Surrogate-model predictions

crystal	symmetry	system	method	result
β-Ga2O3	-	single La atom replacing Ga adjacent to F at a site normally held by O	estimated HSE06	binding energy (positive if they attract) (between neutral defects) 0.25 eV
zircon (ZrSiO4)	-	Be on Zr's site next to Y on Zr's site	ML-HSE06	reaction energy gain for Be_Zr(-1) + Y_Zr(-1) → Be_Zr–Y_Zr(-2) 0.12 eV
wurtzite GaN	-	complex of Cl in place of one N atom and a F_i interstitial	estimated HSE06	binding energy (attraction positive) for Cl_N(+2) + F_i(-1) → Cl_N–F_i(+1) 1.39 eV
cubic Sc2O3	Ia-3	Ag substituting for Sc next to a Cu atom at an interstitial site	ML-estimated HSE06	binding energy associated with Ag_Sc(0) + Cu_i(+2) → Ag_Sc–Cu_i(+2) 0.64 eV
zinc-blende ZnSe	F-43m	one Zr atom in place of a host Zn atom and an interstitial Be atom on neighbouring sites	surrogate HSE06	binding energy of the complex formed via Zr_Zn(+2) + Be_i(+2) → Zr_Zn–Be_i(+4) -1.43 eV
bulk 2H-MoS2	-	nearest-neighbour pair of Nb on the Mo sublattice and the Nb_Mo substitutional defect	surrogate HSE06	binding energy (positive if they attract) (Nb_Mo(-1) + Nb_Mo(-1) → Nb_Mo–Nb_Mo(-2)) -0.53 eV
silicon	-	substitutional B on the Si site and Ag occupying one Si site on neighbouring sites	surrogate HSE06	Fermi-level-dependent binding energy at the valence band's top 0.73 eV
2H-WS2	P63/mmc	nearest-neighbor pair of Cl replacing a S atom and a Ca_W substitution	estimated HSE06	binding energy (positive if they attract) (between neutral defects) 2.25 eV
monoclinic HfO2	P21/c	Ta_Hf-Na_i pair	surrogate HSE06	energy gain upon Ta_Hf(+1) + Na_i(+1) → Ta_Hf–Na_i(+2) -0.11 eV
cubic Y2O3	-	nearest-neighbour pair of a single C atom replacing O and substitutional Na on the Y site	estimated HSE06	binding energy of the +2 complex 3.45 eV
HfSiO4	I41/amd	zirconium atom occupying a hafnium site beside scandium in place of one hafnium atom	ML-HSE06	binding energy in the neutral charge state -0.02 eV
θ-Al2O3	C2/m	Fe on Al's site next to W on Al's site	estimated HSE06	neutral binding energy 1.34 eV
AlN	-	defect pair of a Na interstitial and a vanadium interstitial	ML-predicted DFT-HSE06	binding energy (positive if they attract) (Na_i(+1) + vanadium_i(-1) + e⁻ → Na_i–vanadium_i(-1)) 1.33 eV
HfZrO4	Pc	Fe_i defect directly beside a single Mg atom replacing Hf, an ordered alloy	surrogate HSE06	equilibrium binding energy at mid-gap 1.21 eV
ZB GaAs	-	first-neighbour pair formed by substitutional Sn on the Ga site and Fe at an interstitial site	ML-estimated HSE06	binding energy (positive if they attract) (Fermi level at mid-gap) -0.08 eV
zinc-blende GaSb	F-43m	single Be atom replacing Ga immediately neighbouring F occupying one Sb site	surrogate HSE06	energy released by the reaction Be_Ga(-1) + F_Sb(0) → Be_Ga–F_Sb(-1) 0.34 eV